Machine-learning estimates, not calculations

compound & method & remark & work of separation [J/m²] \\
\hline
cubic LaSe (100) on top of monoclinic CuAl (11$\bar{2}$) & ML-predicted r2SCAN+rVV10 & - & 1.47 \\
cubic SrTl (111) on top of tetragonal KAgO (101) & ML-predicted r2SCAN+rVV10 & this method failed a lab check: work of separation & 0.85 \\
hexagonal Nb$_5$N$_6$ (0001) on top of orthorhombic Al$_4$CO$_4$ (110) & ML-predicted r2SCAN+rVV10 & this method failed a lab check: work of separation & 2.03 \\
Pm-3m NbRh3(100) on I41/a BaWO4(001) & ML-predicted r2SCAN+rVV10 & this method failed a lab check: work of separation & 1.69 \\
trigonal Sb$_2$Te (0001) on top of tetragonal Ag$_4$SiO$_4$ (101) & ML-predicted r2SCAN+rVV10 & this method failed a lab check: work of separation & 0.95 \\
Ccce AuSn4(110) on R-3m PtTe(0001) & ML-predicted r2SCAN+rVV10 & - & 0.62 \\
I4/mmm TiH2(112) on Pm-3m Ti3AlC(100) & ML-predicted r2SCAN+rVV10 & - & 3.38 \\
hexagonal Sr (10$\bar{1}$0) on top of cubic LiI (100) & ML-predicted r2SCAN+rVV10 & this method failed a lab check: work of separation & 0.35 \\
fcc Pd (110) on top of cubic LaRu$_2$ (111) & ML-predicted r2SCAN+rVV10 & - & 3.78 \\
P63mc AlN(10-10) on Fd-3m ZnRh2O4(100) & ML-predicted r2SCAN+rVV10 & - & 2.54 \\
hexagonal InGaO$_3$ (0001) on top of rhombohedral CaPdF$_6$ (01$\bar{1}$2) & ML-predicted r2SCAN+rVV10 & - & 0.84 \\
rock-salt KH (110) on top of cubic GaP (100) & ML-predicted r2SCAN+rVV10 & - & 1.28 \\
Pm-3m ThTe(111) on Fm-3m Cu(110) & ML-predicted r2SCAN+rVV10 & - & 2.64 \\
Pmmn CuTe(001) on Pnma Ca2Si(001) & ML-predicted r2SCAN+rVV10 & this method failed a lab check: work of separation & 0.85 \\
Cmmm Ta5B6(010) on Cmcm SrSn(001) & ML-predicted r2SCAN+rVV10 & - & 2.15 \\
Pt$_3$Sn (111) in contact with SrHfO$_3$ (001) (orthorhombic perovskite type) & ML-predicted r2SCAN+rVV10 & this method failed a lab check: a work of adhesion's change between two substrates & 1.16 \\